Approximate values from a learned model for known or invented materials

When the (0001) surface plane of CaLa2Co4 (R-3m) is calculated with ML-r²SCAN, the work function is 2.75 eV.
We ran ML-r²SCAN on PdAg3Zn (P-1) and found that its plasma frequency is 6.84 eV.
We ran ML-r2SCAN+rVV10 on Pm-3m ZrIr3(100) on P213 ZrOS(100) (remark: this method failed a lab check) and found that its work of separation is 3.10 J/m².
When In2O3 (110) (bixbyite type) with a Ni (111) overlayer is calculated with ML-r2SCAN+rVV10 (remark: this method failed a lab check), the work of separation is 1.96 J/m².